A fitted model's guesses for real and hypothetical materials (not first-principles results):

ZnS0.125Te0.875/CdS0.9375Te0.0625 on In0.5625Al0.4375As(001) was studied in ML-HSE06 + spin-orbit coupling (remark: this method failed a lab check), where its VBO (first layer − the second layer) equals 1.08 eV. the interface of CdSe with In0.4375Al0.1875Ga0.375As0.375P0.625, pseudomorphic on GaAs(001) was studied in ML-HSE06 + spin-orbit coupling (remark: this method failed a lab check), where its VBO (first layer − the second layer) equals -0.27 eV. the interface of InxGa1−xP (x = 0.9375) with In0.25Al0.75As0.1875Sb0.8125, pseudomorphic on InAs(001) was studied in ML-HSE06 + spin-orbit coupling (remark: this method failed a lab check), where its VBO (first layer − the second layer) equals -0.51 eV. Within ML-HSE06 + spin-orbit coupling, Zn0.9375Cd0.0625S0.6875Te0.3125/GaAs on GaAs(001) (remark: this method failed a lab check) is found to have a VBO (first layer − the second layer) of -0.54 eV. Within ML-HSE06 + spin-orbit coupling, the interface of GaAs1−xSbx (x = 0.375) with InxAl1−xP (x = 0.125), pseudomorphic on ZnSe(110) (remark: this method failed a lab check) is found to have a VBO (first layer − the second layer) of 1.47 eV. Within ML-HSE06 + spin-orbit coupling, GaAs0.75P0.1875Sb0.0625/Al0.3125Ga0.6875As0.875P0.125 on In0.125Ga0.875As(001) (remark: this method failed a lab check) is found to have a VBO (first layer − the second layer) of 0.24 eV. Within ML-HSE06 + spin-orbit coupling, the interface of In0.8125Al0.1875As0.4375Sb0.5625 with Al0.6875Ga0.3125As0.75Sb0.25, pseudomorphic on GaSb(001) (remark: this method failed a lab check) is found to have a VBO (first layer − the second layer) of 0.28 eV. Within ML-HSE06 + spin-orbit coupling, the interface of ZnTe with InxGa1−xP (x = 0.5), pseudomorphic on In0.3125Ga0.6875As(110) (remark: this method failed a lab check) is found to have a VBO (first layer − the second layer) of 0.60 eV. Within ML-HSE06 + spin-orbit coupling, the interface of ZnS1−xSex (x = 0.5625) with In0.1875Al0.625Ga0.1875As0.375Sb0.625, pseudomorphic on InP(001) (remark: this method failed a lab check) is found to have a VBO (first layer − the second layer) of -1.25 eV. HgTe/In0.8125Al0.1875P on ZnSe(001) was studied in ML-HSE06 + spin-orbit coupling (remark: this method failed a lab check), where its VBO (first layer − the second layer) equals 1.36 eV. Within ML-HSE06 + spin-orbit coupling, the interface of Zn0.1875Cd0.0625Mg0.75Te with InAs1−xPx (x = 0.875), pseudomorphic on InAs0.8Sb0.2(001) (remark: this method failed a lab check) is found to have a VBO (first layer − the second layer) of -0.37 eV. the interface of AlxGa1−xSb (x = 0.4375) with InxAl1−xSb (x = 0.1875), pseudomorphic on In0.3125Al0.6875Sb(001) was studied in ML-HSE06 + spin-orbit coupling (remark: this method failed a lab check), where its VBO (first layer − the second layer) equals 0.25 eV. InAs/AlAs0.6875Sb0.3125 on GaSb(001) was studied in ML-HSE06 + spin-orbit coupling (remark: this method failed a lab check), where its VBO (first layer − the second layer) equals -0.02 eV. Within ML-HSE06 + spin-orbit coupling, the interface of In0.25Al0.1875Ga0.5625As with Hg0.5Mg0.5S0.5625Se0.4375, pseudomorphic on InP(001) (remark: this method failed a lab check) is found to have a VBO (first layer − the second layer) of 1.04 eV. Within ML-HSE06 + spin-orbit coupling, GaAs0.0625P0.9375/Zn0.875Cd0.125Se on InAs(001) (remark: this method failed a lab check) is found to have a VBO (first layer − the second layer) of 0.64 eV. the interface of InP with CdxMg1−xSe (x = 0.4375), pseudomorphic on MgSe0.375Te0.625(001) was studied in ML-HSE06 + spin-orbit coupling (remark: this method failed a lab check), where its VBO (first layer − the second layer) equals 0.90 eV. the interface of GaSb with InAs1−xPx (x = 0.4375), pseudomorphic on InAs(110) was studied in ML-HSE06 + spin-orbit coupling (remark: this method failed a lab check), where its VBO (first layer − the second layer) equals 0.75 eV. Within ML-HSE06 + spin-orbit coupling, the interface of InxGa1−xSb (x = 0.3125) with Al0.75Ga0.25As0.25Sb0.75, pseudomorphic on InP(001) (remark: this method failed a lab check) is found to have a VBO (first layer − the second layer) of 0.67 eV. Within ML-HSE06 + spin-orbit coupling, the interface of InxAl1−xAs (x = 0.6875) with InxAl1−xAs (x = 0.3125), pseudomorphic on GaSb(001) (remark: this method failed a lab check) is found to have a VBO (first layer − the second layer) of 0.04 eV. Within ML-HSE06 + spin-orbit coupling, the interface of AlAs1−xPx (x = 0.5) with In0.125Al0.3125Ga0.5625As0.6875P0.3125, pseudomorphic on GaAs(001) (remark: this method failed a lab check) is found to have a VBO (first layer − the second layer) of -0.46 eV. Within ML-HSE06 + spin-orbit coupling, the interface of InxGa1−xP (x = 0.125) with In0.0625Al0.9375As0.125P0.875, pseudomorphic on GaAs(001) (remark: this method failed a lab check) is found to have a VBO (first layer − the second layer) of 0.48 eV. Within ML-HSE06 + spin-orbit coupling, the interface of AlxGa1−xP (x = 0.25) with Zn0.8125Mg0.1875S0.125Se0.875, pseudomorphic on GaAs(001) (remark: this method failed a lab check) is found to have a VBO (first layer − the second layer) of 0.68 eV. Within ML-HSE06 + spin-orbit coupling, the interface of Si1−xGex (x = 0.40625) with Si1−xSnx (x = 0.0625), pseudomorphic on Si0.5Ge0.5(001) (remark: this method failed a lab check) is found to have a VBO (first layer − the second layer) of 0.13 eV. InAs0.8125P0.1875/In0.5625Al0.125Ga0.3125As0.25Sb0.75 on GaP(001) was studied in ML-HSE06 + spin-orbit coupling (remark: this method failed a lab check), where its VBO (first layer − the second layer) equals -0.81 eV.